Learned estimates of DFT results for real and hypothetical materials (not first-principles results).

amorphous SiCN:H (8 at.% Si, 78 at.% C, 8 at.% N and 6 at.% H, density 2.224 g/cm³) by ML-r2SCAN+rVV10 (remark: a learned potential made the glass) => per-atom formation energy 0.36 eV/atom
amorphous ZrB (atomic ratio Zr:B = 13:87) by ML-r²SCAN (remark: a learned potential made the glass) => per-atom formation energy -0.21 eV/atom